{"formula": "Co2Ag2Mo2IrPt", "sg": "#40", "xc": "ML-r2SCAN meta-GGA", "bare plasma frequency ω_pl [eV]": 2.7}
{"formula": "LiMgPdAl", "sg": "#186", "xc": "ML-r2SCAN meta-GGA", "bare plasma frequency ω_pl [eV]": 6.9}
{"formula": "Ca2Ga4RhGe3", "sg": "P-4m2", "xc": "ML-r2SCAN meta-GGA", "bare plasma frequency ω_pl [eV]": 3.9}
{"formula": "Y2Pt9Zn", "sg": "Imm2", "xc": "ML-r2SCAN meta-GGA", "bare plasma frequency ω_pl [eV]": 3.8}
{"formula": "Ba3TiGa3", "sg": "#12", "xc": "ML-r2SCAN meta-GGA", "bare plasma frequency ω_pl [eV]": 1.5}
{"formula": "Ca2Pt7AlGa3", "sg": "P-43m", "xc": "ML-r2SCAN meta-GGA", "bare plasma frequency ω_pl [eV]": 3.5}
{"formula": "Zr2FeCo", "sg": "Fm-3m", "xc": "ML-r2SCAN meta-GGA", "bare plasma frequency ω_pl [eV]": 4.5}
{"formula": "VRh4Zn2In", "sg": "P4/mmm", "xc": "ML-r2SCAN meta-GGA", "bare plasma frequency ω_pl [eV]": 2.7}